Estimates from a network trained on simulations for possibly hypothetical materials (not simulated directly)

ML-r2SCAN predicts that VRh3Pt12 [P4/mmm] has a plasma frequency of 5.02 eV.
ML-r2SCAN gives Sr<sub>7</sub>In<sub>3</sub>As<sub>3</sub>Au<sub>3</sub> [#166] a plasma frequency of 1.98 eV.
ML-r2SCAN gives YIrPdIn [F-43m] a plasma frequency of 5.61 eV.
ML-r2SCAN gives CoPd<sub>11</sub>Tl<sub>12</sub> [#69] a plasma frequency of 3.56 eV.
ML-r2SCAN gives Hf<sub>3</sub>Ni<sub>2</sub>RhGa<sub>3</sub> [#189] a plasma frequency of 3.18 eV.
ML-r2SCAN+rVV10 gives MgGe<sub>2</sub>Bi<sub>2</sub> [#156] a plasma frequency of 2.24 eV.
ML-r2SCAN predicts that Ca<sub>3</sub>LaY<sub>3</sub>Zn<sub>2</sub> [#167] has a plasma frequency of 1.71 eV.
ML-r2SCAN gives Ba3Au2In3 [P-3m1] a plasma frequency of 3.01 eV.
ML-r2SCAN, from the Fermi surface gives Ti<sub>4</sub>NbMoAl<sub>2</sub> [#38] a mean plasma frequency of 2.54 eV.
ML-r2SCAN gives Y<sub>2</sub>AuAl<sub>3</sub> [#8] a plasma frequency of 3.32 eV.
ML-r2SCAN gives La10Zr2AlGe11 [Pnma] a plasma frequency of 1.40 eV.
ML-r2SCAN gives CaCo<sub>6</sub>Ga<sub>4</sub> [#187] a plasma frequency of 2.89 eV.
ML-r2SCAN gives Ba<sub>10</sub>Mg<sub>2</sub>AlGa<sub>7</sub> [#123] a plasma frequency of 3.21 eV.
ML-r2SCAN gives La<sub>3</sub>Al<sub>5</sub>Zn<sub>2</sub>Ga<sub>3</sub>Pt<sub>6</sub> [#194] a plasma frequency of 3.66 eV.
ML-r2SCAN predicts that CaHf3N5 [Cmcm] has a plasma energy in r2SCAN of 2.23 eV.
ML-r2SCAN+rVV10 predicts that Ba<sub>4</sub>VBr<sub>3</sub> [#130] has a plasma frequency of 1.27 eV.
ML-r2SCAN gives Ce<sub>3</sub>Rh<sub>4</sub>Si<sub>4</sub> [#71] a plasma frequency of 2.00 eV.
ML-r2SCAN gives Sr<sub>2</sub>La<sub>2</sub>Ag<sub>3</sub>Pd [#7] a plasma frequency of 2.50 eV.
ML-r2SCAN predicts that Sc<sub>4</sub>Zn<sub>2</sub>In<sub>5</sub> [#10] has a plasma frequency of 3.63 eV.
ML-r2SCAN predicts that BaPd<sub>2</sub>P<sub>3</sub> [#14] has a plasma frequency of 1.35 eV.
ML-r2SCAN gives MnPdAs [F-43m] a plasma frequency of 5.14 eV.
ML-r2SCAN predicts that CaPt<sub>4</sub>Ag [#216] has a plasma frequency of 5.05 eV.
ML-r2SCAN gives TmZnIn [#1] a plasma frequency of 2.87 eV.
ML-r2SCAN+rVV10 predicts that Bi5Sb3 [Cm] has a plasma frequency of 1.17 eV.
ML-r2SCAN gives LaPtBi [#186] a plasma frequency of 1.02 eV.
ML-r2SCAN predicts that Sr<sub>7</sub>ZnCu<sub>10</sub>Si<sub>14</sub>Pt<sub>14</sub> [#164] has a plasma frequency of 4.40 eV.
ML-r2SCAN gives LaThZrGe3C [P2] a plasma frequency of 2.84 eV.
ML-r2SCAN gives Zr<sub>3</sub>NiMnRhZn<sub>3</sub> [#174] a plasma frequency of 2.66 eV.
ML-r2SCAN+rVV10 gives Y<sub>2</sub>MgRuSb [#123] a plasma frequency of 4.10 eV.
ML-r2SCAN+rVV10 predicts that La<sub>16</sub>Bi<sub>8</sub>Te<sub>4</sub>AsP<sub>3</sub> [#10] has a plasma frequency of 2.01 eV.
ML-r2SCAN+rVV10 gives In<sub>4</sub>SnGeS<sub>8</sub> [#160] a plasma frequency of 1.77 eV.
ML-r2SCAN gives CaTiPd5P2 [P4/mmm] a plasma frequency of 2.87 eV.